Approximate values: calculated results with some random noise added.

For a system consisting of As2Se3(010) (P21/c) with a CuGaTe2(110) (I-42d) overlayer, the approximate r²SCAN+rVV10 with HSE06 band edges valence band lineup (CuGaTe2 measured from As2Se3) is 0.93 eV.
We consider Cl on S's site next to a vacancy of S in 2H-WS2 (P63/mmc), for which the approximate HSE06 donor ionization energy (+/0) is about 0.67 eV.
The short answer is that the approximate HSE06 binding energy of the complex for neutral defects (isolated defects minus complex) for the Sn_Si-As_Si associate in diamond cubic Si is 0.29 eV.
For a system consisting of Be migration by the interstitial mechanism in YOF (R-3m, rhombohedral, charge +2), the approximate r2SCAN upper-bound estimate of the three-dimensional migration energy barrier is about 1.7 eV.
The approximate r²SCAN (VASP, unrelaxed) number for the electron injection barrier shift of substitutional Sb on Si site 3 of plane 3, with 4 Si nearest neighbors, in sample 4 of an amorphous Ni0.50Si0.50 contact to Si is -0.71 eV.
As for the C_B-C_B associate in h-BN, the binding energy of the complex for neutral defects (isolated defects minus complex) with approximate HSE06 comes out at about 0.0 eV.
The table lists the approximate r2SCAN Em in the (0 0 1) plane for interstitial Sn diffusion in SiC (P63mc, 4H, charge state 0) (remark: r2SCAN's barrier changed by +0.55 eV from the smaller supercell to the larger, so it may not be converged in the cell's size) as about 3.0 eV.
